Surrogate-model predictions

Within ML-r2SCAN+rVV10, the orthorhombic SrBi2Ta2O9 (100)/tetragonal ZnSnP2 (100) interface is found to have a work of separation (WoS) of 1.3 J/m².